crystal & space group & case & theory & site-exchange energy for two neighboring atoms [eV] \\
\hline
Ru$_3$Ga & Pnma, orthorhombic & Ru–Ga exchange defect, charge: 0 & ML-r²SCAN & 0.45 \\
BaAu$_4$Al$_8$ & I4/mmm, tetragonal & Al–Au exchange defect, charge: 0 & ML-r²SCAN & 0.48 \\
Zn$_2$VSe$_6$ & C2/m, monoclinic & Zn–V exchange defect, charge: 0 & ML-r²SCAN+rVV10 & 0.75 \\
niobium monosulfide & P4/nmm, tetragonal & S–Nb exchange defect, charge: 0 & ML-r²SCAN & 4.18 \\
Li$_2$AcInSe$_4$ & I$\bar{4}$2m, tetragonal & In–Li exchange defect, charge: 0 & ML-r²SCAN & 1.12 \\
GdLuSiO5 & P21/c & Lu and Gd on each other's sites, charge: 0 & ML-r²SCAN & 0.51 \\
Sm$_4$PdMn$_{12}$ & Im$\bar{3}$m, cubic & Mn–Pd exchange defect, charge: 0 & ML-r²SCAN & 0.34 \\
ZnAuF6 & R-3 & F and Zn on each other's sites, charge: 0 & ML-r²SCAN & 3.63 \\
NdO & Fm-3m & O and Nd on each other's sites, charge: 0 & ML-r²SCAN & 9.20 \\
CuGe & P31m & Ge and Cu on each other's sites, charge: 0 & ML-r²SCAN & 1.15 \\
Sr2Rh4GaSi3 & P-4m2 & Ga and Si on each other's sites, charge: 0 & ML-r²SCAN & -0.09 \\
Sc$_3$TaO$_4$ & Immm, orthorhombic & Ta–Sc exchange defect, charge: 0 & ML-r²SCAN & 0.79 \\
AgAsS2 & R-3 & Ag and As on each other's sites, charge: 0 & ML-r²SCAN & 1.29 \\
HfCrP & Pnma, orthorhombic & Cr–Hf exchange defect, charge: 0 & ML-r²SCAN & 2.47 \\
Ba4In2O2S5 & P4/mbm & Ba and In on each other's sites, charge: 0 & ML-r²SCAN+rVV10 & 3.17 \\
Cu2HgCaS4 & I-42m & Cu and Hg on each other's sites, charge: 0 & ML-r²SCAN & 0.01 \\
Al$_3$GaN$_4$ & Cm, monoclinic & Ga–Al exchange defect, charge: 0 & ML-r²SCAN & -0.06 \\
Tl$_2$MnS$_2$ & Ibam, orthorhombic & Mn–Tl exchange defect, charge: 0 & ML-r²SCAN+rVV10 & 1.53 \\
SrLaPt10 & Pmmm & Pt and La on each other's sites, charge: 0 & ML-r²SCAN & 4.50 \\
Ga$_4$As$_3$P$_9$ & Pm$\bar{3}$m, cubic & P–Ga exchange defect, charge: 0 & ML-r²SCAN & 0.83 \\
ZrBi$_2$ & P6/mmm, hexagonal & Bi–Zr exchange defect, charge: 0 & ML-r²SCAN & 2.68 \\
Sr$_8$PtTi$_7$O$_{24}$ & I4mm, tetragonal & Pt–Ti exchange defect, charge: 0 & ML-r²SCAN & 0.00 \\
GaGe$_2$Si$_4$As & R3m, rhombohedral & Ga–As exchange defect, charge: 0 & ML-r²SCAN & 0.87 \\
Y$_3$Th$_7$N$_9$ & I4$_1$/acd, tetragonal & Y–Th exchange defect, charge: 0 & ML-r²SCAN & -0.30 \\